Crystal  Symmetry  System  Method  Remark  Result
Rh(111) on Sr-ended SrMoO3(001) (cubic perovskite structure)  -  -  ML-r2SCAN+rVV10  this method failed a lab check  ideal work of separation (W_sep) 1.61 J/m2
O24Sn3Te2W4  P213  W-on-Sn antisite  ML-DFT-HSE06  further charges may be stable  transition level ε(0/1+) measured from the VBM 3.45 eV
melt-quenched amorphous GeO2-doped TiO2 (14 mol% GeO2)  -  -  ML-r2SCAN+rVV10  a learned potential made the glass  density 3.95 g cm⁻³
MgN7Si  P212121  -  ML-DFT-r2SCAN  -  total (electronic + ionic) dielectric constant 5.26
(021)-oriented Fe2GeLi surface  Pmmn  -  an ML model of the study of adsorption in HSE06+D4 (starting from r2SCAN+rVV10's structures)  -  COOH adsorption energy (HSE06+D4) -2.02 eV
Al2As8Cr2Mn7  Pmma  -  ML-r2SCAN+rVV10  -  modulus of rigidity 48.5 GPa
C9H19AlN2  Pmmn  vacancy on the C sublattice  ML-DFT-HSE06  further charges may be stable  transition level ε(1-/0) measured from the VBM 3.94 eV
C14H18  P21/c  H self-interstitial  ML-DFT-HSE06  further charges may be stable  transition level ε(0/1+) measured from the VBM 2.20 eV
Al4Ce4Ge3O24SiSr4  R3  -  ML-r2SCAN+U  -  heat of formation -3.23 eV atom⁻¹
(102)-oriented CsO16Pd7Sc surface  P1  -  ML-DFT-r2SCAN  -  surface energy 1.04 J/m2
amorphous Si89Na11 oxide  -  -  ML-DFT-r2SCAN  a learned potential made the glass  ε_s 4.42
MnNiPd14  P4/mmm  -  ML-DFT-r2SCAN  -  predicted band gap 0.00 eV
Sc2Rh4Pd2B  I4/mmm  -  ML-DFT-r2SCAN  -  bulk modulus B 195 GPa
AuCaNSr  C2/c  -  ML-DFT-r2SCAN  -  predicted band gap 0.22 eV
(301)-oriented Ir8Mn surface  I4/mmm  -  ML-DFT-r2SCAN  -  r2SCAN E_ad(CO) -2.31 eV
monoclinic MoO4Zn  -  substitutional Cr impurity at the Zn site, growth conditions giving the lowest defect formation energy  ML-r2SCAN with HSE06 band edges  further charges may be stable  formation energy for E_F in the middle of the band gap -1.18 eV
(11-3)-oriented AcClH2O2 surface  P21/m  from the bulk band edges  ML-DFT-HSE06  -  VBM depth below vacuum 7.28 eV
CuFe2SnC2O4F12  C2/c  (100) surface  ML-r2SCAN+rVV10  -  surface energy 0.48 J/m2
amorphous SiO2/HfO2 gate stack with 75% Ge–25% V oxide dipole layer  -  -  ML-DFT-r2SCAN  a learned potential made the glass; this method failed a lab check; the HfO2 is largely crystalline  threshold voltage shift -0.131 V
a-Nb0.9Sc0.1O2.4 gate dielectric on Ge  -  -  ML-r2SCAN with hybrid band edges  a learned potential made the glass; this method failed a lab check  ΔE_c (barrier for electrons) 1.13 eV
interface of BaZrO3 with SrSn0.25Zr0.75O3 on KNbO3(001)  -  -  an ML model of a dielectric-dependent hybrid + spin-orbit coupling  this method failed a lab check  electron barrier from BaZrO3 into SrZr0.75Sn0.25O3 0.97 eV
P63mc InN(0001)A on Pbcn Mo2C(010)  -  -  ML-r2SCAN+rVV10  this method failed a lab check  separation work 3.82 J/m2
amorphous Sr82B18 oxide  -  -  ML-r2SCAN+rVV10  a learned potential made the glass  E 52.1 GPa
Ni9ScSn2  P4/mmm  -  ML-DFT-r2SCAN  -  intraband plasma frequency 2.34 eV
Y2ZrRu2  Fmmm  -  ML-DFT-r2SCAN  -  intraband plasma frequency 3.20 eV
La2O48Ra13Ti16  R3m  -  ML-DFT-r2SCAN  -  modulus of rigidity 63 GPa
(001)-oriented F6GeKNa surface  Pnma  from the bulk band edges  ML-DFT-HSE06  -  VBM depth below vacuum 9.62 eV
BaSnZn2  R3m  -  ML-DFT-r2SCAN  -  heat of formation -0.41 eV atom⁻¹
CaFeSi4V8  I4/mcm  -  ML-DFT-r2SCAN  -  heat of formation -0.41 eV atom⁻¹
Br2F8N11  P21  -  ML-r2SCAN+rVV10  -  average electron effective mass 17.4 m₀
interface of GaSb with In0.25Ga0.75As0.625Sb0.375 on InP(001)  -  -  ML-HSE06 + spin-orbit coupling  this method failed a lab check  electron barrier from GaSb into In0.25Ga0.75As0.625Sb0.375 -0.62 eV
(111)-oriented Cr2GeZn surface  Fm-3m  -  ML-DFT-r2SCAN  -  work function φ 4.25 eV